Estimates, from a fitted model

For each compound: ML-estimated band gap [electron volts]; ML-estimated compression modulus [GPa]
Ta3Cl7.6F0.4 is 1.36 30.9
Sr$_{2}$VTa$_{2}$Se$_{2}$N$_{5}$ is 1.17 92
zinc lead gallium selenide (Zn$_{0.44}$Pb$_{0.56}$Ga$_{2}$Se$_{4}$) is 2.34 38.2
indium gallium arsenide (In$_{0.9}$Ga$_{0.1}$As) is 0.48 60
LaPSe$_{2}$O is 2.13 44.8
KHoSiS4 is 3.55 29.1
Ga$_{0.85}$Ge$_{0.15}$N is 3.29 194
niobium sulfide (Nb$_{2}$S$_{9}$) is 1.44 18.0
Eu$_{2}$Co$_{3}$Ni$_{2}$Bi$_{6}$O$_{24}$ is 1.41 145
Y$_{0.98}$B$_{0.02}$MnO$_{3}$ is 1.36 170
Pr6Se4P3Br is 1.43 62
B$_{5.75}$Bi$_{0.25}$O is 2.48 205
barium lanthanum palladium sulfide (BaLa$_{2}$PdS$_{5}$) is 1.58 65
Li2SiTeSe2 is 2.59 32.8
potassium tantalum niobium sulfide (K$_{6}$Ta$_{3.5}$Nb$_{0.5}$S$_{22}$) is 1.99 18.4
Al5V3Ag2O16 is 2.78 112
SrZn(OAg)$_{4}$·Ag$_{2}$O is 1.81 81
CdYbO$_{2}$I is 3.05 63
iron chromium oxide (Fe$_{1.33}$Cr$_{0.67}$O$_{3}$) is 1.80 185
barium titanium antimonide (Ba$_{4}$TiSb$_{4}$) is 0.59 29.8
Tl$_{0.02}$Rb$_{1.98}$TeCl$_{6}$ is 2.50 15.3
scandium indium fluoride (Sc$_{0.99}$In$_{0.01}$F$_{3}$) is 9.07 62
AlBTe$_{3}$ is 1.57 26.0
yttrium iron oxide (Y$_{3}$FeO$_{6}$) is 2.93 154
Na2MgSnS4 is 2.85 30.6
K$_{4}$CuSb$_{2}$Cl$_{12}$ is 1.52 18.0
LaGe3N5 is 3.14 144
Ta$_{11}$(CoO$_{15}$)$_{2}$ is 3.10 196
BSb$_{0.8}$P$_{0.2}$ is 1.58 123
manganese(VI) oxide is 1.10 26.4
Na$_{0.4}$Li$_{1.6}$MnGe$_{2}$Se$_{6}$ is 1.98 30.6
rubidium copper titanium oxide (Rb$_{1.54}$Cu$_{1.16}$Ti$_{6.84}$O$_{16}$) is 2.24 126